A sulfur-site vacancy (V_S) in GeSb₄S₅O₃ in P2₁/m, No. 11 (at the allowed chemical potentials that minimize its formation energy) was studied in ML-r2SCAN+rVV10 with HSE06 band edges (remark: further charges may be stable), where its formation energy for E_F in the middle of the band gap equals 0.89 eV. Within ML-r2SCAN with HSE06 band edges, a substitutional carbon impurity at the oxygen site (C_O) in CuScO₂ in P6₃/mmc, No. 194 (at the allowed chemical potentials that minimize its formation energy) (remark: further charges may be stable) is found to have a formation energy for E_F in the middle of the band gap of 7.31 eV. Within an ML model of the study of a defect (r2SCAN, against HSE06's band edges), Fe on Al's site in AlN in P63mc (remark: further charges may be stable) is found to have a defect formation energy E_f (E_F at midgap, most favorable chemical potentials) of 1.46 eV. Within ML-r2SCAN+rVV10 with HSE06 band edges, a substitutional copper impurity at the magnesium site (Cu_Mg) in MgCd₇Se₈ in F4̄3m, No. 216 (at the allowed chemical potentials that minimize its formation energy) (remark: further charges may be stable) is found to have a formation energy for E_F in the middle of the band gap of 0.50 eV. Cu vacancy in Sr9Cu2Bi4O14 in C2/m (in the growth that favours it most) was studied in ML-r2SCAN with HSE06 band edges (remark: further charges may be stable), where its formation energy for E_F in the middle of the band gap equals 0.80 eV. A substitutional tungsten impurity at the copper site (W_Cu) in wurtzite-stannite Cu₂MgSiS₄ (at the allowed chemical potentials that minimize its formation energy) was studied in ML-r2SCAN with HSE06 band edges (remark: further charges may be stable), where its formation energy for E_F in the middle of the band gap equals 4.69 eV. Within an ML model of the study of a defect (r2SCAN+rVV10, against HSE06's band edges, with one trapped carrier's self-interaction removed), a substitutional selenium impurity at the bromine site (Se_Br) in NO₃Br in P2₁2₁2₁, No. 19 (remark: further charges may be stable) is found to have a defect formation energy E_f (E_F at midgap, most favorable chemical potentials) of 1.56 eV. Within ML-r2SCAN+rVV10 with HSE06 band edges, a substitutional vanadium impurity at the strontium site in Ba₄SrAs₄ in Cmce, No. 64 (at the allowed chemical potentials that minimize its formation energy) (remark: further charges may be stable) is found to have a formation energy for E_F in the middle of the band gap of 1.49 eV.